Machine-learning estimates, not calculations

When Mg(Ga)-Sr(Ga) in α-GaN is calculated with surrogate HSE06 hybrid DFT (remark: shallow levels aren't counted), the (0/-) charge transition level above the VBM is 0.68 eV.
When Na on Hf's site next to W on Hf's site in monoclinic HfO2 (P21/c) is calculated with surrogate HSE06 hybrid DFT (remark: shallow levels aren't counted), the (-/2-) charge transition level above the VBM is 3.6 eV.
When Br(Ge)-F(i) in diamond-cubic Ge is calculated with surrogate HSE06 hybrid DFT (remark: shallow levels aren't counted), the (2+/0) charge transition level above the VBM is 0.57 eV.
We ran ML-predicted HSE06 hybrid DFT on N(O)-Cu(i) in low quartz (SiO2) (remark: shallow levels aren't counted) and found that its (+/0) charge transition level above the VBM is 3.06 eV.
When Ca(Zr)-V(Zr) in monoclinic ZrO2 is calculated with ML-estimated HSE06 hybrid DFT (remark: shallow levels aren't counted), the (4-/6-) charge transition level above the VBM is 2.67 eV.
When Ba(Hf)-Mg(Zr) in ordered Hf0.5Zr0.5O2 (Pc) (ordered alloy phase) is calculated with estimated HSE06 hybrid DFT (remark: shallow levels aren't counted), the (2-/4-) charge transition level above the VBM is 2.21 eV.
When B(Ti)-N(i) in rutile TiO2 (P4_2/mnm) is calculated with ML-predicted HSE06 hybrid DFT (remark: shallow levels aren't counted), the (-/2-) charge transition level above the VBM is 2.26 eV.
We ran estimated HSE06 hybrid DFT on C(N)-Na(i) in cubic BN (remark: shallow levels aren't counted) and found that its (+/0) charge transition level above the VBM is 0.34 eV.